A fitted model's guesses for real and hypothetical materials (not simulated directly).

- Ti$_{3}$CuAl$_{2}$ in P4/mmm: ML-r²SCAN predicted band gap 0.00 eV